Machine-learning estimates for possibly hypothetical materials:

junction between AlAs$_{0.125}$Sb$_{0.875}$ and Al$_{0.0625}$Ga$_{0.9375}$As$_{0.75}$Sb$_{0.25}$, pseudomorphic on InP(001) | ML-HSE06 + spin-orbit coupling (remark: this method failed a lab check) | CBO (Al$_{0.0625}$Ga$_{0.9375}$As$_{0.75}$Sb$_{0.25}$ − AlAs$_{0.125}$Sb$_{0.875}$): -0.5 eV